Every entry in this file is a machine-learned estimate of what the listed functional would return, not a calculated or measured result. Some random noise has been added.

In ML-r2SCAN meta-GGA, the relaxed separation work associated with the Bi(0001)/NiSi(111) stack with 1.2e15 atoms/cm² of chlorine between the layers (remark: not checked against measurements) is 0.72 J/m2.
According to ML-HSE06 hybrid DFT, the pair binding energy (energy of the isolated neutral defects minus that of the neutral pair) for the first-neighbour pair formed by oxygen at a site normally held by Mo and one boron atom adsorbed on the sheet in 1L-MoTe$_2$ equals about 1.7 eV.
For a Coᵢ-Cd_Zr pair in ordered Hf₀.₅Zr₀.₅O₂ (Pc, No. 7, modeled as an ordered alloy), the association energy for neutral defects (> 0 is attractive) expected from ML-HSE06 hybrid DFT is 5.0 eV.
With the ML-HSE06 hybrid DFT functional, the binding energy of the complex (neutral pair from neutral constituents, positive = bound) for Mnᵢ-Znᵢ in cubic C (carbon) (Fd3̄m, No. 227) works out to 5.01 eV.
Within the ML-r2SCAN meta-GGA approximation, the segregation energy (energy change on moving the dopant from inside the semiconductor to its most stable interface site) for a substitutional phosphorus atom where ZrGe (FeB type) meets Si(001) (remark: an idealized interface) takes the value about -1.5 eV.
The ML-HSE06 hybrid DFT result for the binding energy (positive if they attract) (between neutral defects) of a nitrogen–sodium defect pair (N_O–Na_i) in tetragonal SnO is 0.9 eV.
We report the ML-HSE06 hybrid DFT binding energy (positive if they attract) (between neutral defects) for a Ga-on-Si substitution complexed with a Zn-on-Si substitution in zinc blende SiGe (an ordered alloy) as about 0.8 eV.
At the ML-HSE06 hybrid DFT level, the binding energy (positive if they attract) (between neutral defects) for a complex of a substitutional Te impurity at the As site and a substitutional Fe impurity at the Al site in zinc-blende AlAs (F4̄3m) is 0.85 eV.
For H on O's site next to interstitial Cl in bixbyite In2O3 (Ia-3), the binding energy (positive if they attract) (between neutral defects) expected from ML-HSE06 hybrid DFT is 3.5 eV.
Checked the ML-HSE06 hybrid DFT association energy (positive means attraction) for neutral pair from neutral constituents for Sc on Si's site next to interstitial W in diamond cubic Si (Fd-3m) and got 2.3 eV.
For reference, the ML-r2SCAN meta-GGA segregation energy per atom (most stable interface position minus a position inside the semiconductor) for the YGa$_6$ (relaxed from COD 1523759)/Si(001) interface with carbon at a site normally held by Si (remark: an idealized interface) is -0.4 eV.
The ML-HSE06 hybrid DFT E_b (> 0 is attractive) for neutral defects for the (Sc(Si) + Au(Si)) complex in Si-I is 1.50 eV.
The predicted interfacial work of separation (both surfaces relaxed, impurity retained by the one that binds it more strongly) for the AgMg(110)/CoSi$_2$(111) interface with 13.1 oxygen atoms per square nanometre (remark: this method has passed no lab check, and failed one on pairs that react), using ML-r2SCAN+rVV10, is about 3.8 J/m2.
As for the defect in Si-I made by adding an extra chromium atom between lattice sites to a complex of one vacancy and four S on adjoining lattice sites, the incremental binding energy (separate cluster and interstitial minus the combined complex, all neutral) with ML-HSE06 hybrid DFT comes out at 0.35 eV.
With exchange and correlation described by ML-HSE06 hybrid DFT, the E_bind for neutral defects (positive = bound) for the complex formed by Al in an interstitial position and Ca on a lattice site in Si-I is about 2.85 eV.
